Crystal, Space group, Method, E_form [eV atom⁻¹]
triclinic O24 Sn2 Te3 Tl8 U3, P-1, ML-r²SCAN, -1.77